Machine-learning estimates for materials that may not exist (not simulated directly):

Ca2GeO4 [I4/mmm], H_i defect by an ML model of the study of a defect (r2SCAN, against HSE06's band edges, with one trapped carrier's self-interaction removed) (remark: further charges may be stable) → defect's formation energy in mid-gap, under the growth that favours it 1.19 eV
RuP2 [Pnnm], C_P defect, defect formation energy minimized over growth conditions by ML-r2SCAN with HSE06 band edges (remark: further charges may be stable) → formation energy with Fermi level in mid gap 3.05 eV
OsInGa2 [Pmn21], interstitial H, in the growth that favours it most by ML-r2SCAN with HSE06 band edges (remark: further charges may be stable) → formation energy with Fermi level in mid gap 0.89 eV
TiS3 [P21/m], interstitial Cu by an ML model of the study of a defect (r2SCAN+rVV10, against HSE06's band edges) (remark: further charges may be stable) → defect's formation energy in mid-gap, under the growth that favours it 0.87 eV
Na5Pr4Si4O16F [I-4], H_F defect, defect formation energy minimized over growth conditions by ML-r2SCAN with HSE06 band edges (remark: further charges may be stable) → formation energy with Fermi level in mid gap 0.59 eV
AgCu2AsS4 [I-42m], interstitial Ca by an ML model of the study of a defect (r2SCAN, against HSE06's band edges) (remark: further charges may be stable) → defect's formation energy in mid-gap, under the growth that favours it 2.98 eV
Nd4Tl2Ge6O21 [Cm], Ga_Ge defect, defect formation energy minimized over growth conditions by ML-r2SCAN with HSE06 band edges (remark: further charges may be stable) → formation energy with Fermi level in mid gap 1.07 eV
monoclinic ZnAs2, Ni_As defect, defect formation energy minimized over growth conditions by ML-r2SCAN with HSE06 band edges (remark: further charges may be stable) → formation energy with Fermi level in mid gap 1.91 eV